Learned estimates of DFT results for real and hypothetical materials (not calculations).

| Compound | Space group | Case | Method | Result |
|---|---|---|---|---|
| Sr5SnSe6 | C2/m, monoclinic | temperature: 300 K | ML-r²SCAN+rVV10 | lattice thermal conductivity without isotope scattering 3.3 W/(m·K) |
| RbZn2VMoO8 | Pmn21 | at 300 K | ML-r2SCAN | lattice thermal conductivity without isotope scattering 0.72 W/(m·K) |
| CuSb31O48 | P1, triclinic | - | ML-r2SCAN | direction-averaged phonon thermal conductivity of the isotopically pure crystal at 300 K from the Boltzmann transport equation with r2SCAN 0.96 W/(m·K) |
| C6H8N2O6 | P-1, triclinic | - | ML-r2SCAN | direction-averaged phonon thermal conductivity of the isotopically pure crystal at 300 K from the Boltzmann transport equation with r2SCAN 2.18 W/(m·K) |
| BeLaMnNbO6 | P1, triclinic | temperature: 300 K | ML-r²SCAN+U | lattice thermal conductivity without isotope scattering 3.5 W/(m·K) |
| Ba3Mg2Si2N6 | C2/c, monoclinic | - | ML-r2SCAN | direction-averaged phonon thermal conductivity of the isotopically pure crystal at 300 K from the Boltzmann transport equation with r2SCAN 4.4 W/(m·K) |
| Al2GeS | I-42d, tetragonal | temperature: 300 | ML-r2SCAN | direction-averaged phonon thermal conductivity of the isotopically pure crystal at 300 K from the Boltzmann transport equation with r2SCAN 19.3 W/(m·K) |
| NiGeF6 | P-31c, trigonal | temperature: 300 K | ML-r2SCAN | lattice thermal conductivity without isotope scattering 8.4 W/(m·K) |